Machine-learning estimates, not calculations

crystal	space group	case	functional	remark	result
cubic MgO	Fm-3m, cubic	F_O-Te_O complex	ML-predicted HSE	shallow levels aren't counted	(+/2+) charge transition level below the CBM 5.35 eV
monoclinic ordered Hf0.5Zr0.5O2	Pc, monoclinic	Si_Hf-Cr_i complex, ordered alloy	estimated HSE	shallow levels aren't counted	(-/0) charge transition level below the CBM 0.82 eV
2H-WS2	P63/mmc	Mg on W's site next to interstitial S	ML-HSE	shallow levels aren't counted	(2-/-) charge transition level below the CBM 0.65 eV
zircon (ZrSiO4)	-	Mg_Zr-Sc_Si complex	surrogate HSE	shallow levels aren't counted	(0/+) charge transition level below the CBM 6.16 eV
CaF2	Fm-3m	Zn on Ca's site next to interstitial F	ML-predicted HSE	shallow levels aren't counted	(-/0) charge transition level below the CBM 7.37 eV
diamond cubic Si	Fd-3m	interstitial Li next to interstitial N	estimated HSE	shallow levels aren't counted	(0/+) charge transition level below the CBM 0.97 eV
tetragonal HfSiO4	I41/amd, tetragonal	Si_O-Zr_Si complex	ML-HSE	shallow levels aren't counted	(3-/2-) charge transition level below the CBM 0.2 eV
wurtzite BeO	P63mc	interstitial C next to interstitial K	ML-HSE	shallow levels aren't counted	(3+/5+) charge transition level below the CBM 8.29 eV
θ-Al2O3	C2/m	In on Al's site next to interstitial Li	estimated HSE	shallow levels aren't counted	(-/+) charge transition level below the CBM 0.75 eV
ferroelectric orthorhombic HfO2	-	B_Hf-Li_Hf complex	ML-HSE	shallow levels aren't counted	(0/+) charge transition level below the CBM 5.16 eV
BN	F-43m	F on N's site next to Si on B's site	ML-estimated HSE	shallow levels aren't counted	(0/+) charge transition level below the CBM 1.46 eV
α-quartz GeO2	-	Al_Ge-Cl_O complex	surrogate HSE	shallow levels aren't counted	(+/2+) charge transition level below the CBM 5.38 eV